Calculated results with some random noise added

elemental silicon, substitutional Zn atom next to a substitutional Ga atom by approximate HSE06 hybrid DFT => binding energy (positive if they attract) (Fermi level at the conduction band's bottom) -0.64 eV
hafnium(IV) oxide in No. 29, Hf vacancy by approximate HSE06 hybrid DFT (remark: the host may rearrange around v_Hf(-1); v_Hf can rearrange into a lower defect) => transition level above valence band (-1/-2) 1.89 eV
ZnS in F-43m, Sn migration by the vacancy mechanism, zinc-blende, on Zn's site, paired with a vacancy of Zn, charge 0 by approximate HSE06 hybrid DFT => migration barrier (in all three dimensions) 1.52 eV
4H-carborundum, C vacancy next to a C vacancy by approximate HSE06 hybrid DFT => transition level above valence band (+1/0) 0.64 eV
rhombohedral perovskite lanthanum aluminium oxide, Al vacancy next to substitutional Hf on the Al site by approximate HSE06 hybrid DFT => binding energy (positive if they attract) (Hf_Al(+1) + v_Al(-3) → Hf_Al–v_Al(-2)) 0.07 eV
HfSiO4 in I41/amd, N on O's site next to a vacancy of O by approximate HSE06 hybrid DFT => transition level above valence band (+3/+2) 1.29 eV
bixbyite yttrium sesquioxide, interstitial O next to interstitial O by approximate HSE06 hybrid DFT => binding energy (positive if they attract) (O_i(+1) + O_i(+1) → O_i–O_i(+2)) 0.13 eV
magnesium monoxide, diffusion of interstitial Ti, q=+2, unpaired electrons: 2 by approximate r2SCAN meta-GGA (remark: In r2SCAN a form with the displaced host atom further from the guest, or the host further rearranged, lies up to 0.2 eV below the lowest compact form) => migration barrier (in all three dimensions) 0.7 eV
argutite (germanium(IV) oxide), substitutional Ga on the Ge site next to substitutional As on the Ge site by approximate HSE06 hybrid DFT => binding energy (positive if they attract) (Fermi level at the conduction band's bottom) 0.38 eV
cadmium(II) telluride, Cd vacancy next to substitutional Na on the Cd site by approximate HSE06 hybrid DFT => binding energy (positive if they attract) (Na_Cd(-1) + v_Cd(0) + h⁺ → Na_Cd–v_Cd(0)) 0.49 eV
hexagonal lanthanum sesquioxide in No. 164, substitutional N on the O site next to substitutional Hf on the La site by approximate HSE06 hybrid DFT (remark: Hf_La–N_O(+5) may not be converged; N_O(+4) may not be converged) => binding energy (positive if they attract) (Hf_La(+1) + N_O(+4) → Hf_La–N_O(+5)) 0.71 eV
gallium monoarsenide, substitutional Zn on the Ga site next to substitutional Si on the Ga site by approximate HSE06 hybrid DFT => binding energy (positive if they attract) (Fermi level at mid-gap) 0.7 eV
wurtzite ZnO in P63mc, F on O's site next to interstitial H by approximate HSE06 hybrid DFT (remark: F_O–H_i(+2) is lower with its parts further apart) => transition level above valence band (+2/0) 2.19 eV
C in Fd-3m, Mg on C's site next to Si on C's site by approximate HSE06 hybrid DFT => transition level above valence band (0/-1) 4.18 eV
gallium mononitride, substitutional Si on the Ga site next to substitutional Fe on the Ga site by approximate HSE06 hybrid DFT => transition level below conduction band (+1/0) 1.2 eV
indium monophosphide, substitutional S on the P site next to substitutional S on the P site by approximate HSE06 hybrid DFT => binding energy (positive if they attract) (Fermi level at the valence band's top) -0.54 eV